Approximate values from a learned model for materials that may not exist

formula  symmetry  functional  phonon-limited resistivity at 300 K [μΩ cm]
Na2Au3Bi5  Ibam, No. 72  ML-DFT-r2SCAN  87
YPdSn  P-62m  ML-PBEsol with spin–orbit coupling  33
Mn2Be6Si  R-3m, No. 166  ML-DFT-PBEsol  25
MgFeCu2  P4/nmm, No. 129  ML-DFT-r2SCAN  8
Pt3In4  R-3m, No. 166  ML-DFT-r2SCAN  10
Ti5Mn3N10  Cmc2_1, No. 36  ML-DFT-r2SCAN  152
HfTa6Sn6  P6/mmm, No. 191  ML-DFT-r2SCAN  58
PrNiSi  P4/nmm, No. 129  ML-DFT-PBEsol  61
YCo2Al2  I4/mmm, No. 139  ML-PBEsol with spin–orbit coupling  21
Ga3PtN  Pm-3m, No. 221  ML-DFT-PBEsol  30
Li2ScCu  F-43m, No. 216  ML-DFT-r2SCAN  27
WGa  Amm2, No. 38  ML-PBEsol with spin–orbit coupling  34
Fe3Ge  Pm-3n, No. 223  ML-DFT-PBEsol  24
MgCuSn  P-6m2  ML-DFT-r2SCAN  10
Al35Fe3Sb28Pt  P-6m2, No. 187  ML-DFT-r2SCAN  84
ScTcZn  Cmcm, No. 63  ML-DFT-r2SCAN  33
Sc2N3  Cmcm, No. 63  ML-DFT-PBEsol  42
La2Al3Ga5  P4mm, No. 99  ML-DFT-r2SCAN  29
Ti3NbC3  Cmcm, No. 63  ML-DFT-r2SCAN  42
Sr3Pt4Ga4  I-43m, No. 217  ML-DFT-r2SCAN  58
Sc2V2N3  C2/m, No. 12  ML-DFT-r2SCAN  45
Li2ThPt2  R-3m, No. 166  ML-DFT-r2SCAN  20
NiPdSi2  P2_1/m, No. 11  ML-DFT-r2SCAN  15
InGaNi6As4  Pm, No. 6  ML-DFT-r2SCAN  28